Approximate values from a learned model for real and hypothetical materials.

A Cl dopant on a F site in CsRbCeF$_6$ (P$\bar{3}$1c) was studied in ML-r2SCAN with HSE06 band edges (remark: further charges may be stable), where its ε(+/0) − E$_v$ equals 1.91 eV.

A Fe dopant on a Mg site in Mg$_5$Se$_4$O (Immm) was studied in ML-HSE06 (remark: further charges may be stable), where its ε(+/0) − E$_v$ equals 0.64 eV.

Ca$_2$MgO$_3$ (P$\bar{3}$m1) was studied in ML-PBE0, where its predicted E$_g$ equals 6.48 eV.

A (110) slab of ZrF$_5$ (I4/m) (from the bulk band edges) was studied in ML-HSE06, where its E$_{vac}$ − E$_{VBM}$ equals 11.59 eV.

39.9Lu$_2$O$_3$-42SiO$_2$-18.2HfO$_2$ glass (mol%) was studied in ML-r2SCAN+rVV10 (remark: a learned potential made the glass), where its formation energy equals -3.52 eV atom⁻¹.

Po2MnWO6 (Pnma) was studied in ML-r2SCAN+U, where its ΔH$_f$ equals -1.60 eV atom⁻¹.

Within ML-r2SCAN with HSE06 band edges, Co on Tl's site in Cs2TlBiS3 (P-1) (in the growth that favours it most) (remark: further charges may be stable) is found to have a defect formation enthalpy with the Fermi energy at midgap of 1.04 eV.

Within ML-r2SCAN+rVV10, I-42d CuGaS2(110) on I-42d CuInSe2(110) (remark: this method failed a lab check) is found to have a work of separation per unit area of 0.95 J/m2.

Zn vacancy (V$_{Zn}$) diffusion in zinc germanium diarsenide (I$\bar{4}$2d) (ion charge: 2, path: the easiest) was studied in ML-HSE06 on a learned potential's paths, where its migration barrier equals 1.55 eV.

A (100) slab of GdFeS$_3$ (Pnma) (from the bulk band edges) was studied in ML-HSE06, where its E$_{vac}$ − E$_{VBM}$ equals 6.33 eV.

1L-α-In$_2$Se$_3$ (tetrahedral In down)/IrTe$_2$ was studied in ML-r2SCAN+rVV10 with HSE06 band edges (remark: this method failed a lab check), where its Φ$_{Bn}$ equals 0.96 eV.

Within ML-r2SCAN, ZnRu2O6 (P-31m) (at 300 K) is found to have an isotopically pure lattice thermal conductivity of 5.4 W/mK.